compound; method; remark; electron barrier [eV]
ML tungsten disulfide contacted by copper(111); ML-r2SCAN+rVV10 with HSE06 band edges; this method failed a lab check; 0.6
ML WSi2N4 contacted by titanium disulfide; ML-r2SCAN+rVV10 with HSE06 band edges; this method failed a lab check; 2.4
ML indium monoselenide contacted by vanadium diselenide; ML-r2SCAN+rVV10 with HSE06 band edges; this method failed a lab check; 1.1
ML hafnium diselenide contacted by purple plague (111); ML-r2SCAN+rVV10 with HSE06 band edges; this method failed a lab check; 0.2
ML WSi2N4 contacted by silver(110); ML-r2SCAN+rVV10 with HSE06 band edges; this method failed a lab check; 0.5
ML molybdenum ditelluride contacted by Ti2CCl2; ML-r2SCAN+rVV10 with HSE06 band edges; this method failed a lab check; 1.0
ML platinum disulfide contacted by gold(110); ML-r2SCAN+rVV10 with HSE06 band edges; this method failed a lab check; 0.8
ML tin disulfide contacted by ruthenium(11-20); ML-r2SCAN+rVV10 with HSE06 band edges; this method failed a lab check; 0.7
ML indium monoselenide contacted by AuIn2(111); ML-r2SCAN+rVV10 with HSE06 band edges; this method failed a lab check; 0.2
ML indium monoselenide contacted by titanium(10-11); ML-r2SCAN+rVV10 with HSE06 band edges; this method failed a lab check; 0.9
ML lead iodide contacted by silver(100); ML-r2SCAN+rVV10 with HSE06 band edges; this method failed a lab check; -0.2
ML zirconium trisulfide contacted by palladium(100); ML-r2SCAN+rVV10 with HSE06 band edges; this method failed a lab check; 0.5